Machine-learning estimates for possibly hypothetical materials (not simulated directly):

a-Hf43C35H15O7 (1.880 g/cc) by ML-r2SCAN+rVV10 (remark: a learned potential made the glass) -> modulus of elasticity 142 GPa
Au6 La5 Y1 in Immm, #71, (013) surface by an ML model of the study of adsorption in HSE06 (starting from r2SCAN's structures) -> CO adsorption energy (HSE06) -1.4 eV
LaRhCd3 in P21/m by ML-r²SCAN -> formation energy from the elements -0.4 eV per atom
Ba2 Mg1 N3 Sm1 in P-1, #2, (100) surface, from the bulk band edges by ML-r²SCAN (remark: 4f levels left out) -> VBM depth below vacuum 1.9 eV